Surrogate-model predictions

| Crystal | Space group | System | Method | Remark | Result |
|---|---|---|---|---|---|
| cubic C | Fd-3m, No. 227 | substitutional phosphorus impurity neighboring a substitutional tellurium impurity | ML-estimated HSE06 | shallow levels aren't counted | charge-state transition level (2+/+) under the CBM 3.57 eV |
| ferroelectric orthorhombic HfO2 | - | carbon atom occupying an oxygen lattice site neighboring a lutetium atom occupying a hafnium lattice site | ML-predicted HSE06 | shallow levels aren't counted | charge-state transition level (-/2-) under the CBM 2.64 eV |